Values estimated by a neural network for possibly hypothetical materials:

Ba2GeO4 (barium orthogermanate) [I4/mmm] by ML-HSE -> predicted Eg 4.03 eV
amorphous Bi64Mg22Al14 oxide by ML-r²SCAN (remark: a learned potential made the glass) -> dielectric constant κ (static) 20.1